Machine-learning estimates, not calculations

When FeCo(110)/CuAl2(211) is calculated with surrogate r2SCAN+rVV10, the separation work is 4.06 J/m^2.
When OsSi(110)/Bi2MgO6(110) is calculated with surrogate r2SCAN+rVV10, the separation work is 5.08 J/m^2.
We ran surrogate r2SCAN+rVV10 on Fm-3m Rb2Se(111) on P21/m HfS3(001) and found that its separation work is 0.25 J/m^2.
We ran surrogate r2SCAN+rVV10 on MoC(11-20)/K3P(10-10) (remark: this method failed a lab check: work of separation) and found that its separation work is 1.21 J/m^2.
We ran surrogate r2SCAN+rVV10 on Re(0001)/BaCu2Se2(001) (remark: this method failed a lab check: work of separation) and found that its separation work is 2.61 J/m^2.
When Ca(001) on a Si-terminated W5Si3-type Mo5Si3(110) substrate is calculated with surrogate r2SCAN+rVV10 (remark: this method has passed no lab check, and failed one on pairs that react), the ideal work of separation (W_sep) is 2.18 J/m^2.
When MoC(11-20)/Ir2Si(010) is calculated with surrogate r2SCAN+rVV10, the separation work is 4.21 J/m^2.
We ran surrogate r2SCAN+rVV10 on Fe2B(101)/NaF(100) (remark: this method failed a lab check: work of separation) and found that its separation work is 0.62 J/m^2.
When Ni(001) on a rock salt-type CaO(110) substrate is calculated with surrogate r2SCAN+rVV10 (remark: this method failed a lab check: a work of adhesion's change between two substrates), the ideal work of separation (W_sep) is 1.9 J/m^2.
When P63/mmc Mo2GaC(10-12) on I41/amd CaCrO4(100) is calculated with surrogate r2SCAN+rVV10 (remark: this method failed a lab check: work of separation), the separation work is 1.45 J/m^2.
We ran surrogate r2SCAN+rVV10 on PdSi(011)/Ga2Te5(100) (remark: this method failed a lab check: work of separation) and found that its separation work is 0.85 J/m^2.
We ran surrogate r2SCAN+rVV10 on Ca3SiO(110)/Al4C3(0001) and found that its separation work is 0.98 J/m^2.
We ran surrogate r2SCAN+rVV10 on P63/mmc Dy(10-10) on Pm-3m ErMg(100) and found that its separation work is 2.16 J/m^2.
We ran surrogate r2SCAN+rVV10 on P21/m Ir4Si5(10-1) on Pnma Pt2Ge3(100) and found that its separation work is 3.01 J/m^2.
We ran surrogate r2SCAN+rVV10 on P4132 Ta3Al2C(100) on Fd-3m Lu2Ti2O7(100) (remark: this method failed a lab check: work of separation) and found that its separation work is 2.09 J/m^2.
We ran surrogate r2SCAN+rVV10 on Pm-3m Ni3Si(110) on I-43d Cu15Si4(110) and found that its separation work is 4.35 J/m^2.
We ran surrogate r2SCAN+rVV10 on GeS(001)/Sr2SnS4(100) and found that its separation work is 0.55 J/m^2.
When MnF2(100)/Ag2GeO3(011) is calculated with surrogate r2SCAN+rVV10, the separation work is 0.73 J/m^2.
We ran surrogate r2SCAN+rVV10 on Cmcm VB(010) on Fm-3m KI(110) (remark: this method failed a lab check: work of separation) and found that its separation work is 0.61 J/m^2.
We ran surrogate r2SCAN+rVV10 on Pm-3m MgAg(100) on P42/nmc ZrO2(001) (remark: this method failed a lab check: work of separation) and found that its separation work is 1.31 J/m^2.
We ran surrogate r2SCAN+rVV10 on Fm-3m ThN(111) on C2/m Hf2Te(001) and found that its separation work is 1.97 J/m^2.
When WC(10-10)/LaGa2(0001) is calculated with surrogate r2SCAN+rVV10, the separation work is 3.54 J/m^2.
When CoAl(110) on a TiO2(001) (brookite type) substrate is calculated with surrogate r2SCAN+rVV10 (remark: this method failed a lab check: a work of adhesion's change between two substrates), the ideal work of separation (W_sep) is 1.48 J/m^2.
We ran surrogate r2SCAN+rVV10 on LaSe(100)/ScF3(110) (remark: this method failed a lab check: work of separation) and found that its separation work is 0.75 J/m^2.
We ran surrogate r2SCAN+rVV10 on Nb3Ge(100)/LuNbO4(010) (remark: this method failed a lab check: work of separation) and found that its separation work is 1.67 J/m^2.
We ran surrogate r2SCAN+rVV10 on Ta2Ni(110)/V(110) and found that its separation work is 5.18 J/m^2.
When CuPd(110) on a Fe2P-type Pd2Si(0001) substrate is calculated with surrogate r2SCAN+rVV10 (remark: this method has passed no lab check, and failed one on pairs that react), the ideal work of separation (W_sep) is 3.08 J/m^2.
We ran surrogate r2SCAN+rVV10 on ZrGe2(010)/FeCo(110) and found that its separation work is 3.78 J/m^2.
We ran surrogate r2SCAN+rVV10 on Ta2N(11-2-1)/Ti2O(01-11) and found that its separation work is 4.33 J/m^2.
We ran surrogate r2SCAN+rVV10 on Fm-3m HoAs(100) on Fm-3m Ir2P(111) and found that its separation work is 2.34 J/m^2.
We ran surrogate r2SCAN+rVV10 on TiSe(10-10)/NiGe(001) and found that its separation work is 1.13 J/m^2.
When ScAlO3(100)/ZrS3(001) is calculated with surrogate r2SCAN+rVV10, the separation work is 0.4 J/m^2.